Predictions of a model fitted to DFT (not simulated directly)

We ran ML-r2SCAN+rVV10 on glassy 63Y2O3–37Bi2O3 (mol%) (remark: a learned potential made the glass) and found that its formation energy is -2.91 eV/atom.
We ran ML-r2SCAN+rVV10 on glassy C57Si27H16 (mass density 1.728 g cm⁻³) (remark: a learned potential made the glass) and found that its formation energy is 0.42 eV/atom.
We ran ML-r2SCAN+rVV10 on non-crystalline Ni68B32 (mass density 2.018 g cm⁻³) (remark: a learned potential made the glass) and found that its formation energy is -0.04 eV/atom.
We ran ML-r²SCAN on glassy Zr63Mg21N10Co6 (remark: a learned potential made the glass) and found that its formation energy is -0.24 eV/atom.
We ran ML-r2SCAN+rVV10 on glassy Ge5Te43Se52 (remark: a learned potential made the glass) and found that its formation energy is 0.06 eV/atom.
When glassy 74.5ZrO2–19.1HfO2–6.4La2O3 (mol%) is calculated with ML-r2SCAN+rVV10 (remark: a learned potential made the glass), the formation energy is -3.71 eV/atom.
When amorphous B49H24N18Si9 at 1.543 g/cm³ is calculated with ML-r2SCAN+rVV10 (remark: a learned potential made the glass), the formation energy is -0.25 eV/atom.
We ran ML-r2SCAN+rVV10 on glassy N78Si19H3 (mass density 2.577 g cm⁻³) (remark: a learned potential made the glass) and found that its formation energy is -0.18 eV/atom.
When glassy As41Al51Se8 is calculated with ML-r2SCAN+rVV10 (remark: a learned potential made the glass), the formation energy is -0.48 eV/atom.
When glassy 77SnO2–15ZnO–8HfO2 (mol%) is calculated with ML-r2SCAN+rVV10 (remark: a learned potential made the glass), the formation energy is -1.89 eV/atom.
We ran ML-r2SCAN+rVV10 on glassy Pb37Ga6Te57 (remark: a learned potential made the glass) and found that its formation energy is -0.22 eV/atom.
We ran ML-r2SCAN+rVV10 on glassy As43Ge16Se41 (remark: a learned potential made the glass) and found that its formation energy is -0.04 eV/atom.
We ran ML-r2SCAN+rVV10 on glassy Al40Se31Te16S13 (remark: a learned potential made the glass) and found that its formation energy is -0.76 eV/atom.
When amorphous Sn70In23Zn7 oxide is calculated with ML-r2SCAN+rVV10 (remark: a learned potential made the glass), the formation energy is -1.74 eV/atom.
We ran ML-r2SCAN+rVV10 on glassy Si0.91W0.09O1.045N0.697 (remark: a learned potential made the glass) and found that its formation energy is -2.03 eV/atom.
When amorphous Co57Sr34P9 oxide is calculated with ML-r2SCAN+rVV10 (remark: a learned potential made the glass), the formation energy is -2.38 eV/atom.
When glassy As15Bi6Se79 is calculated with ML-r2SCAN+rVV10 (remark: a learned potential made the glass), the formation energy is 0.01 eV/atom.
We ran ML-r2SCAN+rVV10 on glassy Ge4Se70Si26 (remark: a learned potential made the glass) and found that its formation energy is -0.29 eV/atom.
When glassy 60.4SiO2–18.3B2O3–21.3ZnO (mol%) is calculated with ML-r2SCAN+rVV10 (remark: a learned potential made the glass), the formation energy is -2.63 eV/atom.
We ran ML-r2SCAN+rVV10 on amorphous Hf58Ba42 oxide (remark: a learned potential made the glass) and found that its formation energy is -3.55 eV/atom.
We ran ML-r2SCAN+rVV10 on amorphous Cr39In35Zn23Si3 oxide (remark: a learned potential made the glass) and found that its formation energy is -2.04 eV/atom.
When glassy 62.6Nb2O5–19.5GeO2–17.9TiO2 (mol%) is calculated with ML-r2SCAN+rVV10 (remark: a learned potential made the glass), the formation energy is -2.76 eV/atom.
When glassy Mg74H26 (mass density 2.291 g cm⁻³) is calculated with ML-r2SCAN+rVV10 (remark: a learned potential made the glass), the formation energy is 0.03 eV/atom.
We ran ML-r²SCAN on non-crystalline W59B26Fe15 (remark: a learned potential made the glass) and found that its formation energy is 0.15 eV/atom.